# Estimates from a network trained on simulations for real and hypothetical materials (not simulated directly)

1. Ni2SiS4 (space group Fd-3m): ML-DFT (r2SCAN) orientation-averaged linear expansion coefficient α(300 K) 8.7 ppm/°C